Machine-learning estimates, not calculations

crystal, system, functional, result
monoclinic HfO2, complex of an arsenic atom occupying an oxygen site and a Nb_Hf substitution, ML-estimated HSE06, binding energy (positive if they attract) (Fermi level at the conduction band's bottom) 0.32 eV
monoclinic ZrO2, Co interstitial adjacent to the P_O substitutional defect, surrogate HSE06, binding energy (positive if they attract) (Fermi level at mid-gap) 1.13 eV